{"formula": "Bi1 La1 O2 Se1", "sg": "P3m1, No. 156", "xc": "ML-r2SCAN", "predicted least direct gap slope with log volume [eV]": -2.74}
{"formula": "Ce2 Rb1 S8 Sb1", "sg": "Cm, No. 8", "xc": "ML-r2SCAN+rVV10", "predicted least direct gap slope with log volume [eV]": 0.10}
{"formula": "Fe2 Mn2 O13 Sr8", "sg": "C2/m, No. 12", "xc": "ML-r2SCAN+U", "predicted least direct gap slope with log volume [eV]": 2.39}
{"formula": "alpha-Li3AlF6", "xc": "ML-r2SCAN", "predicted least direct gap slope with log volume [eV]": -6.73}
{"formula": "Mn2CuO2(CO3)", "sg": "I-42m", "xc": "ML-r2SCAN", "predicted least direct gap slope with log volume [eV]": 1.70}
{"formula": "As1 Sb1 Sr3", "sg": "P2_1/c, No. 14", "xc": "ML-r2SCAN+rVV10", "predicted least direct gap slope with log volume [eV]": -1.15}
{"formula": "Co1 O12 Re2 Sr4", "sg": "R-3m, No. 166", "xc": "ML-r2SCAN+U", "predicted least direct gap slope with log volume [eV]": 2.72}
{"formula": "AgAuI4", "sg": "P21/c", "xc": "ML-r2SCAN+rVV10", "predicted least direct gap slope with log volume [eV]": 1.51}
{"formula": "Al1 H2 O9 P2 Rb3", "sg": "C2/m, No. 12", "xc": "ML-r2SCAN", "predicted least direct gap slope with log volume [eV]": -5.13}
{"formula": "H1 K1 Mo1 O4", "sg": "P4_3, No. 78", "xc": "ML-r2SCAN", "predicted least direct gap slope with log volume [eV]": 0.33}
{"formula": "ordered HfSe1.5Te0.5", "sg": "Pmn2_1, No. 31", "xc": "ML-r2SCAN+rVV10", "predicted least direct gap slope with log volume [eV]": 1.82}
{"formula": "Bi7 S10", "sg": "R32, No. 155", "xc": "ML-r2SCAN+rVV10", "predicted least direct gap slope with log volume [eV]": 1.69}